Machine-learning estimates, not calculations

Task: estimate the ML-r2SCAN+rVV10 result for tetragonal Hf2Si (101) deposited on hexagonal MnTe (10-12) (remark: this method failed a lab check: work of separation).
Answer: work of interfacial separation 1.83 J/m2

Task: estimate the ML-r2SCAN+rVV10 result for rhombohedral Pt3Te4 (0001) deposited on cubic AlP (111)B (remark: this method failed a lab check: work of separation).
Answer: work of interfacial separation 0.35 J/m2